Machine-learning estimates, not calculations

surrogate r²SCAN+rVV10 predicts that hexagonal NiAs(10-10) covered by TaN(10-10) (P-62m) has a work of separation of 2.4 J/m².
surrogate r²SCAN+rVV10 predicts that Cmcm FeAl6(100) on Pm-3m RbCaF3(110) (remark: this method failed a lab check: work of separation) has a work of separation of 1 J/m².
surrogate r²SCAN+rVV10 gives AgMg(110) on top of SrO(110) (remark: this method failed a lab check: a work of adhesion's change between two substrates) a work of separation of 1.4 J/m².
surrogate r²SCAN+rVV10 predicts that P63/mmc Zr2InN(0001) on Pnnm FeP2(010) (remark: this method failed a lab check: work of separation) has a work of separation of 3.9 J/m².
surrogate r²SCAN+rVV10 gives Fd-3m YNi2(100) on P63/mmc Hf(0001) a work of separation of 3.7 J/m².
surrogate r²SCAN+rVV10 predicts that cubic HoAs(100) covered by cubic BaMoO3(111) has a work of separation of 2 J/m².
surrogate r²SCAN+rVV10 gives cubic Ag(100) covered by tetragonal NbP(103) a work of separation of 1.9 J/m².
surrogate r²SCAN+rVV10 gives Pnnm Zr2Se(100) on P21/m NbSe3(10-1) a work of separation of 1.6 J/m².
surrogate r²SCAN+rVV10 predicts that tetragonal CrO2(110) covered by cubic PdAs2(100) has a work of separation of 1.4 J/m².
surrogate r²SCAN+rVV10 predicts that tetragonal MgSb2O6(001) covered by cubic NiSi2(111) (remark: this method failed a lab check: work of separation) has a work of separation of 3.4 J/m².
surrogate r²SCAN+rVV10 predicts that cubic BAs(110) covered by orthorhombic YSi(001) (remark: this method failed a lab check: work of separation) has a work of separation of 1.4 J/m².
surrogate r²SCAN+rVV10 predicts that TiAl(101) on top of LaPO4(001) (remark: this method failed a lab check: a work of adhesion's change between two substrates) has a work of separation of 1.1 J/m².